{"formula": "double-layer FeBr2", "xc": "ML-r²SCAN+rVV10", "remark": "this method failed a lab check", "separation work [J m-2]": 0.214}
{"formula": "Ca3MgAg8", "sg": "R3m", "xc": "ML-r²SCAN", "formation energy [eV per atom]": -0.20}